These calculated values have been blurred a little, so none is exact.

The VBM of the first layer relative to the second layer obtained with approximate HSE06 + SOC for the junction between ZnMgSe (Zn fraction 0.0625) and MgSSe (Se fraction 0.5), strained to InP (001) is about 0.38 eV.
According to approximate HSE06, the E_m along [0 0 1] for Fe migration by the interstitial mechanism in SnO2 (P42/mnm, rutile, charge +2, unpaired electrons: 4) (remark: In r2SCAN, at the highest saddle, a mostly filled level lies 0.29 eV above the host's conduction edge, so with that method's gap the defect may not hold this charge there) equals 0.0 eV.
Question: For MoTe2 on SnSe, what is the CBM of the top layer relative to the bottom layer in approximate r²SCAN+rVV10 with HSE06 band edges? Answer: -0.62 eV.
The migration barrier for 3D diffusion obtained with approximate HSE06 for Hf diffusing interstitially in Sc2O3 (scandium oxide) (Ia-3, no. 206, bixbyite, q=+2, unpaired electrons: 2) is about 1.69 eV.
The upper limit of the migration energy for three-dimensional diffusion obtained with approximate r2SCAN for diffusion of N-site F via N vacancies in GaN (gallium nitride) (P63mc, no. 186, wurtzite, q=+3) (remark: The guest and the vacancy have formal charges of one sign, so they may repel, and be kept together only by the definition) is about 4.28 eV.
When 1L-PtS2/1L-PtSe2 (remark: this method failed a lab check: barrier for holes) is treated with approximate r²SCAN+rVV10 with HSE06 band edges, the VBM of the bottom layer relative to the top layer is about 1.31 eV.
With approximate HSE06, the ε(+/-) − E_v for a defect pair of substitutional S and substitutional As in diamond-cubic Ge (remark: at or just beyond a band edge in HSE06) is about 0.71 eV.
The approximate r²SCAN+rVV10 with HSE06 band edges number for the VBM of the film relative to the substrate of Lu2SiO5 (20-1) covered by HfS2 (0001) is 1.44 eV.
Approximate HSE06 band offset shift (Al0.5Ga0.5As − GaAs) for the Bi-on-As substitutional defect at the interface of Al0.5Ga0.5As on (001)-oriented GaAs (sheet concentration of 1.56×10¹⁴ atoms/cm²): -0.01 eV.
The predicted binding energy E_b for neutral pair from neutral constituents (positive means attraction) for Sn on Si's site next to interstitial O in diamond cubic Si (Fd-3m), using approximate HSE06, is -0.4 eV.
The energy change on moving the impurity from the main interface site to the Ga site in the second atomic layer of In0.25Ga0.75As that approximate r2SCAN assigns to the Ge-for-Ga or Ge-for-In substitution at the heterointerface of In0.25Ga0.75As on (001)-oriented GaAs (sheet concentration of 1.56×10¹⁴ atoms/cm²) is about -0.05 eV.
The short answer is that the approximate r2SCAN interface segregation energy with respect to a bulk-like site in In0.25Ga0.75As for the fluorine interstitial at the interface between In0.25Ga0.75As and the GaAs(001) substrate (sheet concentration of 0.78×10¹⁴ atoms/cm²) is about 0.02 eV.
With approximate r2SCAN, the ΔE_seg (bulk Ge → interface) for P substituting for Ge or Si at the Ge/Si(001) heterointerface (sheet concentration of 1.69×10¹⁴ atoms/cm²) is -0.30 eV.
For reference, the approximate HSE06 change in band lineup (Ge minus Si0.25Ge0.75) for substitutional C on Ge or Si sites at the Ge/Si0.25Ge0.75(001) interface (sheet concentration of 1.59×10¹⁴ atoms/cm²) (remark: the alloy is an ordered stand-in) is about -0.01 eV.
